Estimated by a model fitted to DFT

[ML-HSE06] α-quartz SiO2 (P3_221, no. 154), Na–Be complex (Na_{i}–Be_{Si}) (remark: shallow levels aren't counted): transition level above valence band (+1/0) = 0.91 eV
[ML-HSE06] monoclinic HfO2 (P21/c), Li on Hf's site next to interstitial Co: binding energy (positive if they attract) (between neutral defects) = 7.16 eV
[surrogate HSE06] zinc-blende CdTe, F–Mg complex (F_{i}–Mg_{Cd}) (remark: shallow levels aren't counted): transition level above valence band (+1/-1) = 0.23 eV
[surrogate r2SCAN] ZnSe (F-43m), W migration by the interstitial mechanism, zinc-blende, charge +2: migration barrier = 1.1 eV